Machine-learning estimates (not first-principles results)

Calculations on Si₃Sn₂PNO₇ (P-1, No. 2) with ML-DFT (r2SCAN) (remark: without LO-TO splitting) yield a highest zone-center phonon frequency of 1255 cm-1.
Calculations on the (10-10) surface of Hf₆VAs₂ (P-62m, No. 189) with ML-DFT (r2SCAN) yield a work function of 3.71 eV.
With ML-DFT (r2SCAN), we obtain for CrTcPt₆ (P4/mmm, No. 123) a plasma frequency of 4.35 eV.
Calculations on amorphous As51Sr43Ti6 oxynitride with 11% N with ML-DFT (r2SCAN) (remark: a learned potential made the glass) yield a formation energy of -2.41 eV/atom.
Calculations on Ra₂PrInSe₅ (Cmc2₁, No. 36) with ML-r2SCAN+rVV10 yield a mean electron effective mass of 0.244 m_e.
Calculations on P21/c XeF4(10-2) on Pnma Sr3SiO(001), fit 2 with ML-r2SCAN+rVV10 with HSE06 band edges yield a valence offset (film less substrate) of -2.76 eV.
With ML-HSE06 + spin-orbit coupling, we obtain for the AlₓGa₁₋ₓAs (x = 0.4375)/Al₀.₃₁₂₅Ga₀.₆₈₇₅As₀.₈₇₅P₀.₁₂₅ heterojunction, strained to Ge (110) (remark: this method failed a lab check) an electron barrier from the first layer into the second of -0.07 eV.
With ML-r2SCAN+rVV10 with HSE06 band edges, we obtain for TiAl(101) on SrF2(111) (fluorite structure) an electron barrier of 2.41 eV.